Machine-learning estimates, not calculations

crystal  space group  system  functional  result
hexagonal germanium dioxide  -  nearest-neighbor Sc_Ge–Al_Ge pair  ML-estimated DFT-HSE06  binding energy of the complex for Al_Ge^{0} + Sc_Ge^{0} ⇌ (Al_Ge–Sc_Ge)^{0} (> 0 is attractive) 0.91 eV
wurtzite zinc oxide  P6_3mc, no. 186  nearest-neighbor Ni_i–C_i pair  ML-estimated DFT-HSE06  binding energy of the complex for C_i^{0} + Ni_i^{+} ⇌ (C_i–Ni_i)^{+} (> 0 is attractive) 0.63 eV